Estimates from a network trained on simulations for materials that may not exist

Task: estimate the ML-BEEF-vdW, on RPBE's structures result for the (0001) surface of Pt3Ga2 (P63/mmc).
Answer: adsorption energy ΔE_Cl calculated with the BEEF-vdW functional -0.57 eV

Q: What does ML-DFT-r2SCAN give for Sc4AsP2Se(110) (P2/m)?
A: The energy of adsorption of CO (r²SCAN meta-GGA) is -0.82 eV.

Task: estimate the ML-RPBE result for La5FeSe2(112) (I4/mcm).
Answer: energy of adsorption of CH3 (GGA-RPBE) 0.20 eV

Task: estimate the ML-RPBE result for Sr2Ga3(010) (Cmcm).
Answer: H adsorption energy (RPBE) -0.17 eV

Q: What does ML-RPBE give for Cu11C9(0001) (R3m)?
A: The O adsorption energy (RPBE) is 1.08 eV.

Q: What does an ML model of the study of adsorption in HSE06 (starting from r²SCAN's structures) give for Zr3PbO(130) (Cmcm)?
A: The HSE06 ΔE_ads(H) is -1.28 eV.

Q: What does an ML model of the study of adsorption in HSE06 (starting from r²SCAN's structures) give for BaCu2Ga(100) (Pmmn)?
A: The HSE06 ΔE_ads(N) is -0.30 eV.

Q: What does ML-RPBE give for SrSi9(10-110) (R-3m)?
A: The energy of adsorption of CH3 (GGA-RPBE) is -0.09 eV.

Task: estimate the ML-DFT-r2SCAN result for BiSe2(110) (P4/nmm).
Answer: adsorption energy E_ads of H at the r2SCAN level 0.14 eV

Task: estimate the ML-DFT-r2SCAN result for the (310) surface of CoAl2Se4 (Fd-3m).
Answer: energy of adsorption of CO (r²SCAN meta-GGA) -0.84 eV

Q: What does an ML model of the study of adsorption in HSE06+D4 (starting from r²SCAN's structures) give for AsMo2S6(110) (P42/mnm)?
A: The F adsorption energy (HSE06+D4) is 0.18 eV.

Q: What does ML-RPBE give for BaMgPt(112) (P4/nmm)?
A: The energy of adsorption of COOH (GGA-RPBE) is -1.40 eV.

Q: What does an ML model of the study of adsorption in HSE06 (starting from r²SCAN's structures) give for the (11-20) surface of TlMnCl3 (R-3m)?
A: The CO adsorption energy (HSE06) is -0.05 eV.

Q: What does an ML model of the study of adsorption in HSE06+D4 (starting from r²SCAN's structures) give for Hf7SiO16(100) (P-4m2)?
A: The H adsorption energy (HSE06+D4) is 0.72 eV.

Q: What does ML-DFT-r2SCAN give for LaAgHgP2(11-20) (P3m1)?
A: The energy of adsorption of CO (r²SCAN meta-GGA) is -0.64 eV.

Q: What does ML-DFT-r2SCAN give for Rb2GdScO4(110) (P2/c)?
A: The adsorption energy E_ads of H at the r2SCAN level is 0.32 eV.